These calculated values have been blurred a little, so none is exact.

For a defect pair of Ga-site Fe and Ga-site Sn in hexagonal GaN, we find the approximate HSE06 binding energy for neutral pair from neutral constituents (> 0 is attractive) to be about 0.87 eV.
Density functional theory with approximate r2SCAN puts the charge-state transition level (0/-) referenced to the VBM for a defect pair of Al-site Ga and an Al vacancy in wurtzite AlN (remark: Ga_Al–v_Al can rearrange into a lower defect) at 2.1 eV.
The approximate HSE06 value of the metastable charge-state transition level (0/-) under the CBM for a defect pair of N-site C and N-site F in hexagonal GaN is 0.49 eV.
Turning to substitutional Sb on the N site at the In₀.₂₅Ga₀.₇₅N/GaN(0001) interface (impurity sheet density 2.85×10¹⁴ cm⁻²), the approximate r2SCAN E(dopant in In₀.₂₅Ga₀.₇₅N) − E(dopant in GaN) amounts to about -0.5 eV.
The predicted valence band step from MoSTe to WTeSe for 1L-MoSTe/1L-WTeSe (remark: this method failed a lab check: barrier for holes), using approximate r²SCAN+rVV10 with HSE06 band edges, is -0.95 eV.
Within the approximate r²SCAN+rVV10 with HSE06 band edges approximation, the conduction band step from MoTe₂ to MgAl₂S₄ for 1L-MgAl₂S₄/1L-MoTe₂ takes the value about 0.71 eV.
Approximate HSE06 predicts the charge-state transition level (-/2-) under the CBM for a defect pair of Si-site Al and N on the O site in sinoite (Si₂N₂O) to be 3.13 eV.
Going by approximate r2SCAN, the diffusion activation energy for diffusion of the Cu_Ni-V_Ni complex in fcc Ni should be about 2.74 eV.
The table lists the approximate r2SCAN segregation energy at the most favourable site for Ga solute in Co at 750 K as -0.66 eV.
For a defect pair of O-site N and a H interstitial defect in MgO (Fm-3m), approximate HSE06 gives the metastable charge-state transition level (-/2-) under the CBM as about 1.57 eV.
